ScY2Rb3S6 in C2/m / ML-r2SCAN+SOC / linear spin-splitting coefficient for holes: 0.0000 eV Å
C8H6BrCl3O in P-1 / ML-r2SCAN+SOC / linear spin-splitting coefficient for holes: 0.0000 eV Å
Pt2IrCdO7 in P63/mmc / ML-r2SCAN+SOC / linear spin-splitting coefficient for holes: 0.0000 eV Å
GdYCBr2 in P3m1 / ML-r2SCAN+SOC / linear spin-splitting coefficient for holes: 0.1053 eV Å
Sn2Ca3GeSe9 in Pnma / ML-r2SCAN+SOC / linear spin-splitting coefficient for holes: 0.0000 eV Å
Al2SrBa4O8 in I4/mmm / ML-r2SCAN+SOC / linear spin-splitting coefficient for holes: 0.0000 eV Å
C18H4Cl4P4Se4 in P-3m1 / ML-r2SCAN+SOC / linear spin-splitting coefficient for holes: 0.0000 eV Å
C16H14N4OS in P-1 / ML-r2SCAN+SOC / linear spin-splitting coefficient for holes: 0.0000 eV Å